Surrogate-model predictions

compound	space group	system	theory	remark	result
sinoite (Si2N2O)	-	vacant O site paired with the Cl interstitial at nearest-neighbour distance	surrogate HSE06	-	stabilization energy of the pair in v_O(0) + Cl_i(0) → v_O–Cl_i(0) 2.15 eV
tungstenite (WS2)	P63/mmc	Cu-on-W substitution directly beside the Mo-on-W substitution	surrogate HSE06	-	binding energy (positive if they attract) (between neutral defects) -0.01 eV
corundum (Al2O3)	-	Be_Al-Sn_Al pair	ML-predicted HSE06	-	energy gain upon Be_Al(-1) + Sn_Al(-1) → Be_Al–Sn_Al(-2) -0.11 eV
HfO2	-	Fe_int with charge +1, monoclinic	surrogate r2SCAN	-	diffusion barrier 2.89 eV
hexagonal GaN	-	Re on Ga's site next to Ti on Ga's site	ML-estimated HSE06	-	binding energy (attraction positive) for Re_Ga(+2) + Ti_Ga(+1) → Re_Ga–Ti_Ga(+3) -0.81 eV
SiC	P63mc	migration of interstitial cobalt, 4H, charge +2	estimated HSE06	-	migration barrier 2.43 eV
HfZrO4	Pc	Mn atom occupying a Zr site next to Y on the Hf site, an ordered alloy	estimated HSE06	-	energy gain upon Mn_Zr(-2) + Y_Hf(-1) → Mn_Zr–Y_Hf(-3) -0.22 eV
zinc-blende CdTe	-	complex of C substituting for Te and a C atom occupying a Te site	estimated HSE06	-	charge-neutral pair binding energy 1.19 eV
zinc-blende ZnS	F-43m	As in place of one S atom paired with B on the Zn site	estimated HSE06	-	energy released by the reaction As_S(-1) + B_Zn(+1) → As_S–B_Zn(0) 1.14 eV
CaF2	-	interstitial Cr, q = +3, fluorite-type	ML-predicted HSE06	-	hopping barrier for long-range diffusion 2.42 eV
bixbyite In2O3	-	C substituting for In next to Cd on the In site	ML-HSE06	shallow levels aren't counted	+1/0 transition level relative to the CBM (downward) 1.6 eV
β-Ga2O3	-	titanium replacing a gallium atom beside molybdenum on the gallium site	estimated HSE06	shallow levels aren't counted	transition level above valence band (+4/+3) 1.04 eV
2H-MoS2	-	Be_Mo-Se_S complex	ML-HSE06	-	neutral complex dissociation energy 0.29 eV
cubic GaAs	-	first-neighbour pair formed by Li substituting for Ga and the Cu-on-Ga substitution	ML-predicted HSE06	shallow levels aren't counted	transition level above valence band (-1/-2) 0.38 eV
tetragonal SrTiO3	-	interstitial H immediately neighbouring the N_i defect	estimated HSE06	-	fixed-charge binding energy (q = 0) 0.32 eV
CuAu-I ordered InGaAs2	P-4m2	single Na atom replacing In as a nearest neighbour of Be occupying one Ga site, an ordered alloy	ML-estimated HSE06	shallow levels aren't counted	-1/-2 ionization level above the VBM 0.31 eV
diamond-cubic Ge	Fd-3m	nearest-neighbour pair of the Na_i defect and the Sb-on-Ge substitution	estimated HSE06	-	binding energy evaluated at the conduction band's bottom -0.03 eV
ZnTe	F-43m	Ti_Zn substitution paired with an extra, interstitial chromium atom	ML-HSE06	shallow levels aren't counted	CBM-referenced depth of ε(0/-1) 0.11 eV
rutile SnO2	P42/mnm	Lu on Sn's site next to Si on O's site	ML-HSE06	-	pair binding energy at total charge +5 3.57 eV
wurtzite AlN	P63mc	Mg on the Al sublattice directly beside the Na_i defect	ML-estimated HSE06	shallow levels aren't counted	(+1/0) level measured from the valence band maximum 0.2 eV
zinc-blende BAs	-	substitutional Be on the B sublattice next to an extra, interstitial Fe atom	ML-HSE06	shallow levels aren't counted	transition level above valence band (0/-1) 1.52 eV
diamond cubic Si	Fd-3m	gold at a silicon site beside aluminum substituting for silicon	ML-HSE06	-	complex binding energy for total charge -1 0.71 eV
zinc-blende AlAs	-	Si_Al substitutional defect paired with substitutional C on the As site at nearest-neighbour distance	ML-HSE06	-	binding energy (positive if they attract) (Fermi level at the conduction band's bottom) 0.51 eV
rhombohedral LaAlO3	R-3c	Ti on Al's site next to interstitial H	estimated HSE06	shallow levels aren't counted	ε(0/-1) referenced to the valence band edge 4.48 eV
β-Si3N4	-	missing nitrogen atom beside the nitrogen vacancy	ML-predicted HSE06	-	energy gain upon v_N(-2) + v_N(-1) → v_N–v_N(-3) 0.6 eV
ZnSe	F-43m	interstitial P atom in charge state -1, zinc-blende	ML-HSE06	-	activation energy for migration 0.87 eV
GeO2	P3121	migration of interstitial chromium, α-quartz, charge 0	ML-predicted r2SCAN	-	rate-limiting migration barrier 0.99 eV
InGaZnO4	P2/m	Sb on Ga's site next to W on Zn's site, an ordered alloy	surrogate HSE06	shallow levels aren't counted	transition level above valence band (+3/+2) 2.69 eV
2H-WSe2	-	P at a W site next to a Te_Se substitution	ML-predicted HSE06	shallow levels aren't counted	transition level above valence band (0/-1) 0.24 eV
quartz (SiO2)	P3221	Ge replacing a Si atom next to Nb substituting for Si	estimated HSE06	shallow levels aren't counted	0/-1 level, VBM-referenced 5.7 eV
zircon-type HfSiO4	-	arsenic in place of one oxygen atom next to the oxygen vacancy	surrogate HSE06	shallow levels aren't counted	energy of the +5/+4 transition above the valence band top 0.92 eV
SnO	P4/nmm	C interstitial carrying total charge 0, tetragonal	estimated r2SCAN	-	migration barrier 1.38 eV